Approximate values: calculated results with some random noise added.

With approximate r2SCAN+rVV10 with HSE06 band edges, the Ev(PtTeSe) - Ev(Mo0.5W0.5S2) for monolayer W0.5Mo0.5S2 stacked on monolayer PtTeSe (remark: this method failed a lab check: barrier for holes) is about 0.18 eV.
The approximate r2SCAN+rVV10 with HSE06 band edges Ev(PtTeS) - Ev(Mo0.75W0.25Te2) for monolayer W0.25Mo0.75Te2 stacked on monolayer PtTeS (remark: unreliable, as it has next to no gap; this method failed a lab check: barrier for holes) is about -1.2 eV.
The approximate r2SCAN+rVV10 with HSE06 band edges Ev(ZrSeS) - Ev(HfSeS) for monolayer HfSeS stacked on monolayer ZrSeS (remark: this method failed a lab check: barrier for holes) is about 0.22 eV.
Approximate r2SCAN+rVV10 with HSE06 band edges puts the Ev(PtTeSe) - Ev(WSeS) for monolayer WSeS stacked on monolayer PtTeSe (remark: this method failed a lab check: barrier for holes) at 0.63 eV.
Q: What is the approximate r2SCAN+rVV10 with HSE06 band edges Ev(HfS2) - Ev(ZrSeS) for monolayer ZrSeS stacked on monolayer HfS2 (remark: this method failed a lab check: barrier for holes)? A: -0.72 eV.
The approximate r2SCAN+rVV10 with HSE06 band edges value of the Ev(WS2) - Ev(MoSe2) for monolayer MoSe2 stacked on monolayer WS2 (remark: this method failed a lab check: barrier for holes) is about -0.35 eV.
For monolayer BiOCl stacked on monolayer BiITe (remark: this method failed a lab check: barrier for holes), approximate r2SCAN+rVV10 with HSE06 band edges gives the Ev(BiITe) - Ev(BiOCl) as about 2.6 eV.
Note on monolayer BiClTe stacked on monolayer WSeTe (remark: this method failed a lab check: barrier for holes): Ev(WSeTe) - Ev(BiClTe) with approximate r2SCAN+rVV10 with HSE06 band edges is about 1.15 eV.
Method: approximate r2SCAN+rVV10 with HSE06 band edges; property: Ev(HgI2) - Ev(MgAl2Se4); structure: monolayer MgAl2Se4 stacked on monolayer HgI2 (remark: this method failed a lab check: barrier for holes); value: -1.76 eV.
For monolayer YOBr stacked on monolayer MoSi2N4 (remark: this method failed a lab check: barrier for holes), we find the approximate r2SCAN+rVV10 with HSE06 band edges Ev(MoSi2N4) - Ev(YOBr) to be 1.60 eV.
The entry for monolayer Bi2Se3 stacked on monolayer SnSe2 (remark: this method failed a lab check: barrier for holes) records the approximate r2SCAN+rVV10 with HSE06 band edges Ev(SnSe2) - Ev(Bi2Se3) as 0.0 eV.
For monolayer WTeSe stacked on monolayer PtSSe (remark: this method failed a lab check: barrier for holes), approximate r2SCAN+rVV10 with HSE06 band edges gives the Ev(PtSSe) - Ev(WTeSe) as -0.80 eV.
